Estimates for ideal, clean interfaces

WC(11-20)/ε-GaSe(0001) junction by surrogate r2SCAN+rVV10 (remark: this method failed a lab check: work of separation) => work per unit area to separate the interface into two free surfaces 0.76 J m-2
P42/mnm ZnF2(100) on C2/c BiO2(111) by surrogate r2SCAN+rVV10 => work per unit area to separate the interface into two free surfaces 1.14 J m-2
P6/mmm YCu5(11-21) on I4/mcm Ta2Ni(110) by surrogate r2SCAN+rVV10 => work per unit area to separate the interface into two free surfaces 3.86 J m-2
Yb(110)/SrRuO3(010) junction by surrogate r2SCAN+rVV10 => work per unit area to separate the interface into two free surfaces 4.26 J m-2